| crystal | symmetry | system | method | remark | ε(0/−) − Ev [eV] |
|---|---|---|---|---|---|
| As2SeTe2 | P21/c | O on As's site | ML-HSE06 hybrid DFT | further charges may be stable | 0.52 |
| Si3N4 | P31c | oxygen replacing nitrogen | ML-HSE06 hybrid DFT | further charges may be stable | 4.22 |
| Sr2CaMoO6 | P21/c | Li on Sr's site | ML-r2SCAN with HSE06 band edges | further charges may be stable | 1.29 |
| Li3GaP2 | Ibam | P vacancy | ML-r2SCAN+rVV10 with HSE06 band edges | further charges may be stable | 1.27 |
| Ac2NpN2Te2 | C2/m | N vacancy | ML-r2SCAN with HSE06 band edges | further charges may be stable | 1.69 |
| Ag2MgGeTe4 | I-4 | oxygen replacing tellurium | ML-r2SCAN+rVV10 with HSE06 band edges | further charges may be stable | 0.87 |
| TiSnO3 | P21/m | cobalt replacing titanium | ML-HSE06 hybrid DFT | further charges may be stable | 0.45 |
| LaOF | P4/nmm | cobalt replacing lanthanum | ML-HSE06 hybrid DFT | further charges may be stable | 2.70 |